The following values are all machine-learning estimates of the named functional's results, rather than calculations or measurements. Some random noise has been added.

With the ML-HSE06 functional, the neutral-pair binding energy for the nearest-neighbour configuration of a single Al atom replacing Te and the Te vacancy in monolayer MoTe2 works out to 0.1 eV.
For the relaxed work of separation (impurity left on the energetically preferred surface) of NbC(110) (rock salt structure) coated with Au(111), with 1.3e15 S atoms per square centimetre at the boundary (remark: this method has passed no lab check, and failed one on pairs that react), ML-r2SCAN+rVV10 yields about 0.73 J/m2.
The ML-r2SCAN prediction for the best-site segregation energy (interface minus semiconductor interior) of the W interstitial at the interface of alpha-FeSi2 on Si(001) (remark: an idealized interface) is -2.8 eV.
The ML-r2SCAN functional places the segregation energy (best interface site versus semiconductor bulk, negative values favour pile-up) for the Ga_Si substitutional defect in the interfacial region of ErSi (CrB type)/SiGe(001) (remark: an idealized interface) at -0.8 eV.
With exchange and correlation described by ML-r2SCAN, the energy of segregation (dopant at the optimal interface site minus dopant in the semiconductor) for C on the Si sublattice at the plane of contact between PdSn3 and Si(110) (remark: an idealized interface) is -0.2 eV.
The value we adopt for the ML-HSE06 trapping energy (energy released when the neutral cluster binds one more neutral interstitial) of interstitial Cl bound to a vacant site bordered by three Be in substitutional positions in Si is 5.5 eV.
Here the dopant segregation energy (best interface site relative to the semiconductor interior, negative if the interface is preferred) for the Mn interstitial at the plane of contact between TiNi2Ga and Si(111) (remark: an idealized interface) is given by ML-r2SCAN as -1.0 eV.
ML-r2SCAN | Te at a site normally held by Si at an interface site in the AuSn/Si(110) stack (remark: an idealized interface) | interface segregation energy (referenced to the dopant inside the semiconductor, negative if the best interface site attracts it) | -2.0 eV
For a system consisting of one Ta atom in an interstitial position at the buried interface of ScB2-covered SiGe(001) (remark: an idealized interface), the ML-r2SCAN segregation energy (negative when the best interface site is more stable than a site inside the semiconductor) is -2.50 eV.
For a system consisting of the Al3Sc(111)/Al-ended V2AlC(0001) (211 MAX structure) junction incorporating an amount of N equivalent to 0.75 ML (remark: this method has passed no lab check, and failed one on pairs that react), the ML-r2SCAN+rVV10 interfacial work of separation (both surfaces relaxed, impurity retained by the one that binds it more strongly) is about 2.1 J/m2.
For the segregation energy (best interface site versus semiconductor bulk, negative values favour pile-up) of an interstitial Hf atom at the buried interface of NbGe2-covered Si(110) (remark: an idealized interface), ML-r2SCAN yields -2.9 eV.
